Estimated by a model fitted to DFT

ML-r2SCAN run on SiC [F-43m], mobile interstitial Cu, q = 0, 3C finished: migration enthalpy = 1.44 eV